Machine-learning estimates, not calculations

| crystal | functional | remark | work of separation [J/m²] |
|---|---|---|---|
| P2/c ZnWO4(111) on P21/c ZrO2(11-1) | ML-estimated r²SCAN+rVV10 | - | 1.73 |
| tetragonal Zr5Te4(110) grown on hexagonal NbAu2(10-10) | ML-estimated r²SCAN+rVV10 | - | 2.16 |
| Pm-3m NbRh3(100) on P4/mmm NbIr(100) | ML-estimated r²SCAN+rVV10 | - | 4.96 |
| La(001) on Mo2N(101) (anti-anatase structure) | ML-estimated r²SCAN+rVV10 | this method has passed no lab check, and failed one on pairs that react | 3.41 |
| Fm-3m Al(111) on P63/mmc Tc(0001) | ML-estimated r²SCAN+rVV10 | - | 4.72 |
| TiAl(101) on VSi2(11−21) (C40 structure) | ML-estimated r²SCAN+rVV10 | this method has passed no lab check, and failed one on pairs that react | 3.53 |
| orthorhombic ZrPtGe(100) grown on cubic Nb(110) | ML-estimated r²SCAN+rVV10 | - | 3.73 |
| cubic Ir(111) grown on orthorhombic Ge2ON2(110) | ML-estimated r²SCAN+rVV10 | this method failed a lab check: work of separation | 2.17 |
| P63/mmc Cd(0001) on P-3m1 BaMg2Bi2(0001) | ML-estimated r²SCAN+rVV10 | this method failed a lab check: work of separation | 0.79 |
| hexagonal Ti2GaN(0001) grown on hexagonal Tb(0001) | ML-estimated r²SCAN+rVV10 | - | 3.05 |
| tetragonal TiSb2(112) grown on cubic YbIn(111) | ML-estimated r²SCAN+rVV10 | - | 1.8 |
| hexagonal MnSb(10-11) grown on hexagonal YCu5(10-10) | ML-estimated r²SCAN+rVV10 | - | 2.46 |
| Immm Nb3B4(101) on Fd-3m LaNi2(110) | ML-estimated r²SCAN+rVV10 | - | 4.07 |
| cubic NaCl(110) grown on cubic Cu3TaSe4(110) | ML-estimated r²SCAN+rVV10 | - | 0.58 |
| hexagonal Ti2GaN(10-10) grown on cubic BaS(100) | ML-estimated r²SCAN+rVV10 | this method failed a lab check: work of separation | 0.77 |
| tetragonal TiSb2(101) grown on cubic GaN(110) | ML-estimated r²SCAN+rVV10 | this method failed a lab check: work of separation | 2.26 |
| cubic ScPt(110) grown on hexagonal PrBr3(10-10) | ML-estimated r²SCAN+rVV10 | this method failed a lab check: work of separation | 0.62 |
| cubic Pt(110) grown on tetragonal Zr2Si(101) | ML-estimated r²SCAN+rVV10 | - | 5.74 |
| tetragonal Hf3Ge2(100) grown on trigonal Ta2N(10-10) | ML-estimated r²SCAN+rVV10 | - | 4.63 |
| cubic Li3NbO4(110) grown on tetragonal CuInSe2(110) | ML-estimated r²SCAN+rVV10 | - | 0.66 |
| cubic V(100) grown on tetragonal CoGa3(001) | ML-estimated r²SCAN+rVV10 | - | 4.12 |
| Cr(110)–C40-type VSi2(11−21) interface | ML-estimated r²SCAN+rVV10 | this method has passed no lab check, and failed one on pairs that react | 4.19 |
| Ni(111) on TaSi2(0001) (C40 structure) | ML-estimated r²SCAN+rVV10 | this method has passed no lab check, and failed one on pairs that react | 4.71 |
| cubic LaS(100) grown on tetragonal Mo2B(211) | ML-estimated r²SCAN+rVV10 | - | 2.18 |
| cubic Al(111) grown on cubic Au(111) | ML-estimated r²SCAN+rVV10 | - | 2.78 |
| Fm-3m NdTe(100) on Pm-3m PrCd(100) | ML-estimated r²SCAN+rVV10 | - | 1.41 |
| Pnnm CuSe2(101) on Fm-3m HoTe(100) | ML-estimated r²SCAN+rVV10 | - | 1.39 |
| hexagonal HfB2(11-20) grown on cubic V(111) | ML-estimated r²SCAN+rVV10 | - | 5.57 |
| hexagonal CoSn(10-10) grown on cubic PbS(111) | ML-estimated r²SCAN+rVV10 | this method failed a lab check: work of separation | 0.89 |
| Pnma Ni2Ge(100) on I4/m Zr5Te4(100) | ML-estimated r²SCAN+rVV10 | - | 1.16 |
| tetragonal Nb5Si3(110) grown on cubic HoHg(110) | ML-estimated r²SCAN+rVV10 | - | 2.95 |
| cubic TiRe(110) grown on cubic K2Pt(110) | ML-estimated r²SCAN+rVV10 | this method failed a lab check: work of separation | 2 |